Rough figures, taken from calculations and perturbed at random.

Approximate r²SCAN+rVV10 ideal work of separation for the B-terminated ScB2 (11−21) (aluminium diboride type)/Ag (001) interface: about 2.06 J m⁻².
The predicted E(0/−) - E_VBM for the (Ta_Sn + Zn_Sn) complex in tetragonal rutile SnO2, using approximate r²SCAN, is 0.14 eV.
The table lists the approximate PBE0 E(−/2−) - E_VBM for Mg_Si in alpha-quartz SiO2 (No. 154) as about 3.63 eV.
If approximate HSE is used for the (N_Si + N_i) complex in diamond cubic Si, the resulting association energy (energy cost of separating the pair) for neutral pair from neutral constituents is about 2.34 eV.
Approximate r²SCAN+rVV10 with HSE06 band edges conduction band discontinuity ΔEc (positive if higher in LaOBr) for the 2D heterostructure LaOBr/Mo0.75W0.25Te2: 1.3 eV.
In approximate r²SCAN, the energy for As-site substitution in the In0.5Ga0.5As interior with respect to the main interfacial site associated with the In0.5Al0.5As/In0.5Ga0.5As(001) heterostructure with an interfacial As atom replaced by Bi (1.44×10¹⁴ atoms/cm²) is -0.09 eV.
